Predictions of a model fitted to DFT for possibly hypothetical materials (not calculations).

ML-r²SCAN run on Al12Fe15Co5Cu14Ni12 (No. 1) finished: heat of formation = -0.20 eV atom⁻¹
ML-r²SCAN+rVV10 run on EuHfTi2Nb2Bi3 (No. 86) finished: unscreened plasma frequency = 1.95 eV
ML-HSE06+SOC run on MgTe/ZnCdS (Zn content 43.75%) interface on Ge(001) (remark: this method failed a lab check) finished: VBO (MgTe relative to Zn0.4375Cd0.5625S) = 1.14 eV
ML-r²SCAN run on LiAg2SbS4 (No. 121) finished: shear modulus μ = 12.8 GPa
ML-r²SCAN run on B2Te3 (No. 62) finished: shear modulus μ = 20.6 GPa
ML-r²SCAN run on Ge (Fm-3m), dilute P solute finished: solution energy relative to the elemental solute = 0.30 eV
ML-r²SCAN run on Ca12Ga3CoSn3 (Immm) finished: unscreened plasma frequency = 1.48 eV
ML-r²SCAN+rVV10 run on BL Mg2Tl2Te5 (remark: this method failed a lab check) finished: work of adhesion (Wad) = 0.292 J m-2
ML-r²SCAN run on Y2PtTi (No. 11) finished: shear modulus μ = 28.7 GPa
ML-r²SCAN run on glassy (SiO2)0.94(SrO)0.06 (remark: a learned potential made the glass) finished: ε(0) = 4.49
ML-r²SCAN with HSE06 band edges run on GdB2 on AlN (10-10) (remark: this method failed a lab check; 4f levels left out) finished: n-type SBH = 2.57 eV
ML-r²SCAN+rVV10 with HSE06 band edges run on P42/mnm GeO2 (101)/Imma MgB7 (001), coincidence cell 2 finished: VBO (GeO2 relative to MgB7) = -2.40 eV
ML-HSE06 run on BeP2O6 (C2/m), neutral O vacancy, O-rich finished: formation energy = 4.00 eV
ML-r²SCAN+rVV10 run on single-layer MoSSe (Se side down) contacted by Ir (100) finished: unrelaxed work of adhesion = 1.59 J m-2
ML-r²SCAN run on HfTiIr4Ru2 (No. 107) finished: shear modulus μ = 147 GPa
ML-r²SCAN+rVV10 with HSE06 band edges run on Cm ScAl3N4 (010) [wurtzite (11-20)]/Fm-3m NdN (100) (remark: 4f levels left out) finished: VBO (ScAl3N4 relative to NdN) = -1.32 eV
ML-r²SCAN+rVV10 with HSE06 band edges run on P63/mmc Sr (10-11) contact on Fm-3m CeO2 (111) (remark: this method failed a lab check) finished: n-type SBH = 0.74 eV
ML-r²SCAN run on Sr5Nb4O15 (0001) surface (No. 164) finished: E_surf = 0.78 J m-2
ML-r²SCAN+rVV10 run on P63/m PrBr3 (10-11)/Pnma SnSe (100) interface (remark: this method failed a lab check) finished: ideal work of separation (W_sep) = 0.17 J m-2
ML-r²SCAN run on face-centered cubic Zn, dilute Sn dopant finished: solution energy relative to the elemental solute = 0.84 eV
ML-r²SCAN+U run on LaFe4Ru3O15 (No. 2) finished: heat of formation = -1.66 eV atom⁻¹
ML-r²SCAN run on Cu3Hf on amorphous HfO2 (remark: a learned potential made the glass; this method failed a lab check) finished: WF_eff = 3.75 eV
an ML model of the study of a defect (r²SCAN+rVV10, against HSE06's band edges) run on Bi2GeS4 (R-3m), interstitial Mg (remark: further charges may be stable) finished: defect formation energy (DFE) with EF at the center of the band gap, under defect-favoring growth conditions = 0.09 eV
ML-r²SCAN run on Rh(Pd) alloy at 550 K finished: segregation free energy at grain boundaries (ΔF_seg) = -0.24 eV